Estimated by a model fitted to DFT

- m-hafnium oxide, complex formed by O-site P and Li at an interstitial site: ML-predicted DFT-HSE06 binding energy (positive if they attract) (P_O(-1) + Li_i(+1) → P_O–Li_i(0)) 0.49 eV